compound & symmetry & method & mass density [g/cm³] \\
\hline
Ga$_2$NaSe$_4$ & Fd$\bar{3}$m & ML-r²SCAN & 4.67 \\
C8H4Cu2IN5 & C2/c & ML-r2SCAN+rVV10 & 2.84 \\